Machine-learning estimates for known or invented materials:

Within ML-r2SCAN, InScCd2Ag2Te3Se3 (P1, #1) is found to have a predicted minimum direct band gap of 1.3 eV.
Within ML-HSE06, MgHgTe2 (Cm, #8) is found to have a predicted minimum direct band gap of 1.4 eV.
LaSF (P-6m2) was studied in ML-r2SCAN, where its predicted minimum direct band gap equals 2.0 eV.
Hf3Ca2SrO9 (R-3m, #166) was studied in ML-HSE06, where its predicted minimum direct band gap equals 5.6 eV.
Within ML-r²SCAN+rVV10, C16H21FeIN (P-1, #2) is found to have a predicted minimum direct band gap of 2.0 eV.
Within ML-r2SCAN, Rb4O4Si (P-3m1, #164) is found to have a predicted minimum direct band gap of 2.8 eV.
Within ML-r2SCAN, CuBaH3 (Cmc21, #36) is found to have a predicted minimum direct band gap of 1.9 eV.
Within ML-r²SCAN+rVV10, Mo4H8BBr4N5 (P-1) is found to have a predicted minimum direct band gap of 1.6 eV.
AlBa3Se4Cl (Pnma, #62) was studied in ML-HSE06, where its predicted minimum direct band gap equals 3.8 eV.
Mo3NaRb2F12 (R-3m, #166) was studied in ML-HSE06, where its predicted minimum direct band gap equals 3.4 eV.
RuCuF7 (Imma, #74) was studied in ML-HSE06, where its predicted minimum direct band gap equals 3.3 eV.
Within ML-r2SCAN, SAl2C2 (P63/mmc, #194) is found to have a predicted minimum direct band gap of 1.8 eV.
Within ML-HSE06, OBrCl (P1, #1) is found to have a predicted minimum direct band gap of 2.9 eV.
Ag2HfCeO5 (Pnma) was studied in ML-r2SCAN, where its predicted minimum direct band gap equals 1.5 eV.
Within ML-HSE06, Mn3PtAgBaF11 (R3c, #161) is found to have a predicted minimum direct band gap of 3.3 eV.
Within ML-HSE06, TiCoLa2S5 (Pmc21, #26) is found to have a predicted minimum direct band gap of 1.0 eV.
CaCuSe2O6 (C2/c, #15) was studied in ML-HSE06, where its predicted minimum direct band gap equals 3.9 eV.
HgMgS2 (R3m, #160) was studied in ML-HSE06, where its predicted minimum direct band gap equals 1.7 eV.
Within ML-r2SCAN, Na3Rh4Hf4Mg3Sb7 (R3, #146) is found to have a predicted minimum direct band gap of 1.0 eV.
CaBiO2Cl (Cmcm) was studied in ML-r2SCAN, where its predicted minimum direct band gap equals 4.0 eV.
Sr2CrAs2O8 (Amm2, #38) was studied in ML-r²SCAN+U, where its predicted minimum direct band gap equals 2.0 eV.
Rb4VGeSe4S2 (Amm2) was studied in ML-r²SCAN+rVV10, where its predicted minimum direct band gap equals 1.0 eV.
SnIrS (I-43m) was studied in ML-r2SCAN, where its predicted minimum direct band gap equals 0.9 eV.
LiTlSrMgCrO12AsP (P-3, #147) was studied in ML-r2SCAN, where its predicted minimum direct band gap equals 2.2 eV.
NbO(AsO4) (P21/c) was studied in ML-HSE06, where its predicted minimum direct band gap equals 4.8 eV.
Mg8As2S5 (P21/c, #14) was studied in ML-HSE06, where its predicted minimum direct band gap equals 2.3 eV.
Within ML-PBEsol, Na4CdW3O12 (P2/c) is found to have a predicted minimum direct band gap of 3.4 eV.
Mn3Ga4PbI8Cl13 (C2/m) was studied in ML-HSE06, where its predicted minimum direct band gap equals 3.6 eV.
I3Br3Cl2F (P-4, #81) was studied in ML-r²SCAN+rVV10, where its predicted minimum direct band gap equals 1.2 eV.
Within ML-HSE06, VF5 (C2/m, #12) is found to have a predicted minimum direct band gap of 4.7 eV.
Within ML-HSE06, TiSi4Se6S4 (I-4) is found to have a predicted minimum direct band gap of 2.2 eV.
C18H4Nb2O4 (P21/c, #14) was studied in ML-HSE06, where its predicted minimum direct band gap equals 1.6 eV.